Note: every value here is a machine-learned estimate of the named method's result; none was calculated or measured. Some random noise has been added.

System: an extra Hf atom between lattice sites in the interfacial region of Pt₃Ga/Si(100) (remark: an idealized interface); functional: ML-r2SCAN meta-GGA; segregation energy (energy change on moving the dopant from inside the semiconductor to its most stable interface site): -3.4 eV.
Method: ML-r2SCAN meta-GGA; property: work of separation after relaxation; structure: Al₃Sc(111) bonded to B-terminated HfB₂(0001) with 2.7 atoms of Si per square nanometre in between (remark: not checked against measurements); value: 1.5 J/m2.
The segregation energy (final minus initial energy as the dopant leaves the semiconductor interior for the best interface site) for a single Li interstitial at the TiPt₈/SiGe(110) interface (remark: an idealized interface), according to ML-r2SCAN meta-GGA, is about -1.10 eV.
According to ML-r2SCAN+rVV10, the interfacial work of separation for the Ru(0001)/MoN(10-10) interface with 7.2 atoms/nm² of S (remark: this method has passed no lab check, and failed one on pairs that react) equals 0.6 J/m2.
The ML-HSE06 hybrid DFT number for the complex binding energy for neutral defects (positive if bound) of a pair made of germanium-site cobalt and silicon-site oxygen in zinc blende Si0.5Ge0.5 (ordered alloy structure) is 2.1 eV.
System: a cluster of two Te and two B substituted next to a vacancy in Si; functional: ML-HSE06 hybrid DFT; overall cluster binding energy (all species neutral, positive when more stable than the fully separated parts): about 7.39 eV.
ML-r2SCAN meta-GGA work of adhesion (energy per area to part the interface into relaxed surfaces, leaving the impurity where the energy is lower) for TiN(001)/OsO₂(110) with 5.0e14 atoms/cm² of C between film and substrate (remark: not checked against measurements): 2.1 J/m2.
Q: What is the ML-HSE06 hybrid DFT binding energy (positive if they attract) (between neutral defects) for As_Te-Hf_i in zincblende cadmium telluride (#216)? A: 2.2 eV.
In the case of an interface between Eu and Si(100) containing the Mo interstitial (remark: an idealized interface), the segregation energy from ML-r2SCAN meta-GGA is about -5.6 eV.
If ML-HSE06 hybrid DFT is used for Bi on N's site next to Pt on Al's site in wurtzite AlN (P63mc), the resulting E_b for neutral pair from neutral constituents (energy cost of separating the pair) is 3.76 eV.
For the relaxed separation work of In(101) bonded to VC(001) with N at 0.56 monolayer coverage in between (remark: this method has passed no lab check, and failed one on pairs that react), ML-r2SCAN+rVV10 yields 1.24 J/m2.
Property: binding energy (positive if they attract) (between neutral defects); system: Al on C's site next to Zn on C's site in C (Fd-3m); ML-HSE06 hybrid DFT value: 1.3 eV.
The value we adopt for the ML-HSE06 hybrid DFT binding energy (positive if they attract) (between neutral defects) of a titanium–beryllium defect pair (Ti_Si–Be_Si) in diamond cubic silicon (Fd-3m) is 1.33 eV.
With exchange and correlation described by ML-r2SCAN meta-GGA, the segregation energy per atom (most stable interface position minus a position inside the semiconductor) for Al on the Ge sublattice at an interface site in the C₄₉-TiSi₂/Ge(111) stack (remark: an idealized interface) is about -0.3 eV.
The predicted pairing energy (neutral defects, isolated defects minus complex) for In on Ge's site next to Re on Ge's site in zinc-blende SiGe (F-43m, an ordered alloy), using ML-HSE06 hybrid DFT, is 0.2 eV.
